Properties predicted by machine learning for real and hypothetical materials (not simulated directly)

ML-DD-r2SCANH with spin-orbit coupling predicts that Sb2O5 (Pmmn) has an estimated bandgap of 3.42 eV.
ML-DD-r2SCANH with spin-orbit coupling predicts that ZnBe$_{4}$Se$_{5}$ (Cmc2$_{1}$, orthorhombic) has an estimated bandgap of 4.28 eV.
an ML model of an optimally tuned hybrid with spin-orbit coupling predicts that Zn$_{3}$Cu$_{2}$Ag$_{4}$Ge$_{3}$Se$_{3}$S$_{9}$ (C222$_{1}$, orthorhombic) has an estimated bandgap of 1.85 eV.
ML-HSE06 gives KGa$_{3}$FeCo$_{2}$F$_{16}$ (Pmmm, orthorhombic) an estimated bandgap of 3.40 eV.
ML-HSE06 gives In4Rh7CrO18 (P2) an estimated bandgap of 2.66 eV.
ML-HSE06 gives Li2Ca2USe6 (C2/m) an estimated bandgap of 1.86 eV.
an ML model of an optimally tuned hybrid with spin-orbit coupling predicts that AgCuZrS$_{3}$ (Pnma, orthorhombic) has an estimated bandgap of 1.48 eV.
ML-HSE06 predicts that RaSr3La4Fe8O20 (Amm2) has an estimated bandgap of 0.83 eV.
ML-HSE06 predicts that Ca$_{3}$AuGa$_{3}$ (C2/m, monoclinic) has an estimated bandgap of 0.00 eV.
ML-HSE06 gives LiCd3 (I-4m2) an estimated bandgap of 0.00 eV.
ML-HSE06 predicts that CsRb$_{4}$AuP$_{2}$ (P6$_{3}$/mmc, hexagonal) has an estimated bandgap of 0.97 eV.
ML-HSE06 gives K$_{6}$Li$_{3}$Al$_{3}$Sb$_{2}$As$_{4}$ (C222, orthorhombic) an estimated bandgap of 1.71 eV.
ML-HSE06 gives MnFeOAs (P2$_{1}$/m, monoclinic) an estimated bandgap of 0.05 eV.
ML-HSE06 gives Sc$_{4}$In$_{3}$Sn$_{2}$Se$_{4}$ (C2, monoclinic) an estimated bandgap of 0.00 eV.
ML-HSE06 gives Mg$_{15}$ReSi$_{16}$O$_{48}$ (Cm, monoclinic) an estimated bandgap of 2.53 eV.
ML-HSE06 predicts that Ba$_{7}$I$_{2}$F$_{12}$ (I4/mmm, tetragonal) has an estimated bandgap of 5.57 eV.
ML-HSE06 predicts that Ga$_{6}$Te$_{2}$S$_{3}$O (P6$_{3}$mc, hexagonal) has an estimated bandgap of 1.18 eV.
ML-DD-r2SCANH gives LiNdW2O8 (P2/c) (remark: 4f levels left out) an estimated bandgap of 6.15 eV.
ML-G0W0 with spin-orbit coupling predicts that MgZn2O3 (I4/mmm) has an estimated bandgap of 4.00 eV.
ML-HSE06 gives Li$_{2}$Ti$_{2}$VN$_{5}$ (P$\bar{3}$m1, trigonal) an estimated bandgap of 0.80 eV.
ML-HSEsol gives Hf$_{2}$MgO$_{5}$ (Cmcm, orthorhombic) an estimated bandgap of 6.55 eV.
ML-HSEsol gives K$_{4}$FeTe$_{3}$ (P6$_{3}$mc, hexagonal) an estimated bandgap of 2.37 eV.
ML-HSE06 gives Cd$_{2}$TeS (P$\bar{4}$m2, tetragonal) an estimated bandgap of 1.36 eV.
ML-HSE06 gives ZrNbO$_{4}$F (Cc, monoclinic) an estimated bandgap of 4.68 eV.
ML-HSE06 gives Ba$_{2}$Nb$_{4}$Pd$_{3}$P$_{6}$ (C2/m, monoclinic) an estimated bandgap of 0.00 eV.
ML-HSE06 with spin-orbit coupling predicts that Ti6Au3Tl (P-6m2) has an estimated bandgap of 0.00 eV.
ML-HSE06 predicts that Mg$_{5}$Hg$_{4}$O$_{9}$ (P2$_{1}$, monoclinic) has an estimated bandgap of 2.82 eV.
ML-HSE06 predicts that GdO(HMoO$_{3}$) (P2$_{1}$/c, monoclinic) has an estimated bandgap of 3.91 eV.
ML-HSE06 predicts that Cu$_{2}$NpCl$_{6}$ (P2$_{1}$/c, monoclinic) has an estimated bandgap of 2.39 eV.
ML-GW (G0W0@r2SCAN) gives Mg$_{12}$Ti$_{7}$GeBr$_{16}$O$_{20}$ (P1, triclinic) an estimated bandgap of 4.48 eV.
ML-HSE06 predicts that pyrochlore Yb$_{2}$V$_{2}$O$_{7}$ has an estimated bandgap of 1.47 eV.
ML-HSE06 gives V$_{2}$SnN$_{8}$ (C2/m, monoclinic) an estimated bandgap of 0.07 eV.